Rough figures, taken from calculations and perturbed at random.

For potassium hopping between interstitial positions in ZnS (F-43m, no. 216, zinc-blende, charge state +1) (remark: The lowest form's or the saddle's largest moves, in the smaller cell and then in HSE06, add up to over 0.8 Å, so HSE06's value is less sure), we find the approximate r2SCAN migration barrier (in all three dimensions) to be 0.4 eV.
Estimated binding energy (positive if they attract) (between neutral defects) for F on O's site next to interstitial F in monoclinic ZrO2 (P21/c) (remark: F_O–F_i can rearrange into a lower defect; the host may rearrange around F_i(0); F_i can rearrange into a lower defect) (approximate HSE06): 4.19 eV.
We consider a lanthanum–copper defect pair (La_Hf–Cu_i) in monoclinic HfO2 (P2_1/c, no. 14), for which the approximate r2SCAN transition level above valence band (+2/+1) is 0.62 eV.
Modelling B on Be's site next to a vacancy of Be in wurtzite BeO (P63mc) with approximate HSE06, one finds that the binding energy (positive if they attract) (B_Be(+1) + v_Be(-2) → B_Be–v_Be(-1)) is 1.39 eV.
For the hole barrier from the lower sheet into the upper for WTeSe/HfS2 bilayer (remark: this method failed a lab check: barrier for holes), the approximate r2SCAN+rVV10 with HSE06 band edges value is about -1.65 eV.
Approximate HSE06 | a substitutional N impurity (Ge or Si site) at the Si0.5Ge0.5-on-Si(111) interface (at a coverage of 1.95 × 10¹⁴ atoms cm⁻²) (remark: another sort of site lies lower; the alloy is an ordered stand-in) | partition energy (inside Si0.5Ge0.5 less inside Si) | about 0.10 eV
Next is a MoP(10-11) contact to NbFeSb(110) (remark: this method failed a lab check: a barrier's change between two metals on one substrate), where approximate r2SCAN+rVV10 with HSE06 band edges puts the electron barrier at about 0.57 eV.
Evaluating the solute-vacancy binding energy (positive if they attract) for W migration by the vacancy mechanism in Ti (P63/mmc, hcp, on Ti's site, paired with a vacancy of Ti) with approximate r2SCAN gives about 0.12 eV.
